These calculated values have been blurred a little, so none is exact

| Crystal | Symmetry | Case | Method | Remark | Result |
|---|---|---|---|---|---|
| 4H-silicon carbide | P6₃mc | pair made of an O-on-C substitution and an interstitial O atom (O_C–Oᵢ) | approximate DFT-HSE06 | - | pair binding energy (isolated defects minus complex) for neutral defects 4.34 eV |
| α-gallium(III) nitride | - | pair made of an As-on-N substitution and a F-on-N substitution (As_N–F_N) | approximate DFT-HSE06 | - | pair binding energy (isolated defects minus complex) for E_F at the VBM -0.22 eV |
| ordered Hf₀.₅Zr₀.₅O₂ | Pc | pair made of a La-on-Zr substitution and an Y-on-Zr substitution (La_Zr–Y_Zr), an ordered alloy | approximate DFT-HSE06 | - | pair binding energy (isolated defects minus complex) for neutral defects 0.6 eV |
| HfSiO4 | I41/amd | N on O's site next to P on Si's site | approximate DFT-HSE06 | - | pair binding energy (isolated defects minus complex) for (N_O–P_Si)⁺¹ from N_O⁰ + P_Si⁺¹ 0.48 eV |
| monoclinic zirconium dioxide | - | pair made of an Al-on-Zr substitution and a Si-on-Zr substitution (Al_Zr–Si_Zr) | approximate DFT-HSE06 | - | pair binding energy (isolated defects minus complex) for (Al_Zr–Si_Zr)⁰ from Al_Zr⁰ + Si_Zr⁰ 1.13 eV |
| m-hafnia | - | pair made of a Ba-on-Hf substitution and a Ca-on-Hf substitution (Ba_Hf–Ca_Hf) | approximate DFT-HSE06 | - | pair binding energy (isolated defects minus complex) for (Ba_Hf–Ca_Hf)⁻⁴ from Ba_Hf⁻² + Ca_Hf⁻² -0.5 eV |
| InGaZnO4 | P2/m | N on O's site next to W on In's site, an ordered alloy | approximate DFT-HSE06 | - | pair binding energy (isolated defects minus complex) for (N_O–W_In)⁺² from N_O⁰ + W_In⁺² 1.29 eV |
| 2H-tungsten disulphide | P6₃/mmc | pair made of a Mo-on-W substitution and the W vacancy (Mo_W–V_W) | approximate DFT-HSE06 | - | pair binding energy (isolated defects minus complex) for (Mo_W–V_W)⁰ from Mo_W⁰ + V_W⁰ -0.08 eV |
| antiferrodistortive STO | - | pair made of a Nb-on-Ti substitution and the Ti vacancy (Nb_Ti–V_Ti) | approximate DFT-HSE06 | sensitive to the host's soft mode; the perfect host can distort, which the reference lacks; the host may rearrange around Nb_Ti–v_Ti(+1); Nb_Ti–v_Ti can rearrange into a lower defect; the host may rearrange around v_Ti(0); v_Ti can rearrange into a lower defect | pair binding energy (isolated defects minus complex) for (Nb_Ti–V_Ti)⁺¹ from Nb_Ti⁺¹ + V_Ti⁰ -0.17 eV |
| alpha-quartz GeO2 | P3121 | Hf on Ge's site next to Y on Ge's site | approximate DFT-HSE06 | Hf_Ge–Y_Ge(0) is lower with its parts further apart; Y_Ge can rearrange into a lower defect | pair binding energy (isolated defects minus complex) for (Hf_Ge–Y_Ge)⁰ from Hf_Ge⁰ + Y_Ge⁰ 0.24 eV |
| alpha-stannous oxide | P4/nmm | pair made of a N-on-O substitution and the O vacancy (N_O–V_O) | approximate DFT-HSE06 | - | pair binding energy (isolated defects minus complex) for (N_O–V_O)⁺¹ from N_O⁻¹ + V_O⁺² 0.55 eV |
| diamond cubic silicon | Fd3̄m | pair made of a substitutional Au dopant and an interstitial Cr atom (Au_Si–Crᵢ) | approximate DFT-HSE06 | - | pair binding energy (isolated defects minus complex) for (Au_Si–Crᵢ)⁰ from Au_Si⁻¹ + Crᵢ⁺¹ 1.37 eV |
| hexagonal La2O3 | P-3m1 | Zr on La's site next to a vacancy of O | approximate DFT-HSE06 | - | pair binding energy (isolated defects minus complex) for Fermi level at the host's own trapped hole's level 0.69 eV |
| alpha-aluminum oxide | R3̄c | pair made of a Hf-on-Al substitution and a La-on-Al substitution (Hf_Al–La_Al) | approximate DFT-HSE06 | - | pair binding energy (isolated defects minus complex) for neutral defects 0.29 eV |
| bixbyite In2O3 | Ia-3 | F on O's site next to Si on In's site | approximate DFT-HSE06 | - | pair binding energy (isolated defects minus complex) for E_F at midgap 0.03 eV |
| w-aluminum nitride | - | pair made of a B-on-Al substitution and a Ge-on-Al substitution (B_Al–Ge_Al) | approximate DFT-HSE06 | - | pair binding energy (isolated defects minus complex) for (B_Al–Ge_Al)⁺¹ from B_Al⁰ + Ge_Al⁺¹ -0.28 eV |